Estimated by a model fitted to DFT

Q: What does surrogate r²SCAN+rVV10 give for a CrSi2-type TaGe2(0001)/orthorhombic KAuO2(010) stack (remark: this method failed a lab check: work of separation)?
A: The work of separation is 0.37 J m⁻².

Q: What does surrogate r²SCAN+rVV10 give for a hexagonal Be(0001)/tetragonal BaO2(001) stack (remark: this method failed a lab check: work of separation)?
A: The work of separation is 0.82 J m⁻².

Q: What does surrogate r²SCAN+rVV10 give for a hexagonal Re(10-11)/monoclinic ZrS3(001) stack (remark: this method failed a lab check: work of separation)?
A: The work of separation is 2.38 J m⁻².

Task: estimate the surrogate r²SCAN+rVV10 result for an orthorhombic PtF4(100)/high-temperature BaSiO3(001) stack.
Answer: work of separation 0.87 J m⁻²

Task: estimate the surrogate r²SCAN+rVV10 result for a face-centered cubic Th(100)/NaCl-type GdSb(100) stack.
Answer: work of separation 2.48 J m⁻²

Q: What does surrogate r²SCAN+rVV10 give for Pm-3n Mo3Ge(110) on P63/mmc Re(10-11)?
A: The work of separation is 5.49 J m⁻².

Task: estimate the surrogate r²SCAN+rVV10 result for a cubic YMg(100)/CsCl-type ErMg(100) stack.
Answer: work of separation 2.55 J m⁻²

Q: What does surrogate r²SCAN+rVV10 give for Pnma Ir2Si(010) on F-43m ZnS(110) (remark: this method failed a lab check: work of separation)?
A: The work of separation is 1.44 J m⁻².